Estimates for ideal, clean interfaces

- film of LaZn(100) on BaSnO₃(100): ML-predicted r2SCAN+rVV10 (remark: this method failed a lab check: work of separation) ideal work of separation 3.4 J m-2
- film of ErMg(110) on LiF(100): ML-predicted r2SCAN+rVV10 (remark: this method failed a lab check: work of separation) ideal work of separation 0.5 J m-2
- film of Ru(0001) on Ge₂As₂Te₅(0001): ML-predicted r2SCAN+rVV10 (remark: this method failed a lab check: work of separation) ideal work of separation 2 J m-2
- C2/m TiO(201) on P213 CoSi(110): ML-predicted r2SCAN+rVV10 ideal work of separation 2.5 J m-2
- film of Rh₂P(111) on tetragonal PbTiO₃(100): ML-predicted r2SCAN+rVV10 (remark: this method failed a lab check: work of separation) ideal work of separation 1.2 J m-2
- film of MoSi₂(001) on Ca(110): ML-predicted r2SCAN+rVV10 ideal work of separation 2.5 J m-2
- film of CoPt(001) on LaGaO₃(100): ML-predicted r2SCAN+rVV10 (remark: this method failed a lab check: work of separation) ideal work of separation 2 J m-2
- film of ZrW₂(110) on HfGeTe₄(010): ML-predicted r2SCAN+rVV10 (remark: this method failed a lab check: work of separation) ideal work of separation 2.2 J m-2
- film of Ta(110) on ZnAl₂O₄(110): ML-predicted r2SCAN+rVV10 (remark: this method failed a lab check: work of separation) ideal work of separation 2.3 J m-2
- Pm-3m TbHg(100) on Fm-3m MgO(100): ML-predicted r2SCAN+rVV10 (remark: this method failed a lab check: work of separation) ideal work of separation 0.8 J m-2
- film of TiB(001) on V₂C(010): ML-predicted r2SCAN+rVV10 ideal work of separation 4.7 J m-2
- film of YH₂(110) on PtSn₂(110): ML-predicted r2SCAN+rVV10 ideal work of separation 1.6 J m-2
- film of Fe(110) on BaAg₅(0001): ML-predicted r2SCAN+rVV10 ideal work of separation 2.5 J m-2
- film of HoMg(100) on TlInS₂(101̄0): ML-predicted r2SCAN+rVV10 (remark: this method failed a lab check: work of separation) ideal work of separation 2.8 J m-2
- film of Cu₂SnTe₃(010) on Ti₂GaC(0001): ML-predicted r2SCAN+rVV10 ideal work of separation 2.7 J m-2
- film of Pd(100) on Co₃O₄(110): ML-predicted r2SCAN+rVV10 (remark: this method failed a lab check: work of separation) ideal work of separation 2.1 J m-2
- film of Mo(100) on fcc Co(100): ML-predicted r2SCAN+rVV10 ideal work of separation 4.4 J m-2
- Cr(110) on NaTaO3(010) (orthorhombic perovskite structure): ML-predicted r2SCAN+rVV10 (remark: this method failed a lab check: a work of adhesion's change between two substrates) ideal work of separation 0.8 J m-2
- Fm-3m Pb(100) on Pm-3m Ni3Si(100): ML-predicted r2SCAN+rVV10 ideal work of separation 3 J m-2
- film of Li(100) on ThNi₂(0001): ML-predicted r2SCAN+rVV10 ideal work of separation 2.4 J m-2
- film of ZrC(100) on KNdTe₂(101̄4): ML-predicted r2SCAN+rVV10 (remark: this method failed a lab check: work of separation) ideal work of separation 0.7 J m-2
- C2/m Al2O3(100) on I-4 Cu2ZnSnSe4(100): ML-predicted r2SCAN+rVV10 ideal work of separation 0.2 J m-2
- film of GaF₃(011̄2) on Li₂CeP₂(0001): ML-predicted r2SCAN+rVV10 ideal work of separation 0.7 J m-2
- film of Zn(101̄0) on Li₂Te(110): ML-predicted r2SCAN+rVV10 (remark: this method failed a lab check: work of separation) ideal work of separation 0.5 J m-2
- film of Hf₂Ge(211) on LaMg₂(110): ML-predicted r2SCAN+rVV10 ideal work of separation 2.2 J m-2
- film of TiSi(110) on Ni₃C(112̄3): ML-predicted r2SCAN+rVV10 ideal work of separation 3.9 J m-2
- Al₃Sc(111)/Mo₂B(101) (CuAl2 type) interface: ML-predicted r2SCAN+rVV10 (remark: this method has passed no lab check, and failed one on pairs that react) ideal work of separation 3.6 J m-2
- Fm-3m NiSi2(110) on P63/mmc Ti2AlC(0001): ML-predicted r2SCAN+rVV10 ideal work of separation 4.3 J m-2
- film of rhombohedral Ga₂O₃(0001) on Cs₂TeBr₆(111): ML-predicted r2SCAN+rVV10 ideal work of separation 0.4 J m-2
- film of V(100) on CdTe(100): ML-predicted r2SCAN+rVV10 (remark: this method failed a lab check: work of separation) ideal work of separation 2 J m-2
- film of HfN(100) on Ta₃B₂(111): ML-predicted r2SCAN+rVV10 ideal work of separation 2.9 J m-2
- film of ScPt₃(110) on FeP₂(001): ML-predicted r2SCAN+rVV10 (remark: this method failed a lab check: work of separation) ideal work of separation 3.5 J m-2